Estimated by a model fitted to DFT

ML-estimated r2SCAN+rVV10 run on PdF4(100) [Fdd2] on top of Ge(100) [Fd-3m] finished: interfacial work of separation = 3.9 J m-2